1. monoclinic ordered CaMgSi0.5Ge0.5O4 (space group No. 11), Al_{Si} center: ML-DFT-HSE06 (remark: further charges may be stable) (-/0) level relative to the valence band maximum 1.07 eV
2. cubic ordered Cd0.25Zn0.75Te (space group No. 215), Li_{Zn} center: ML-r2SCAN+rVV10 with HSE06 band edges (remark: further charges may be stable) (-/0) level relative to the valence band maximum 0.06 eV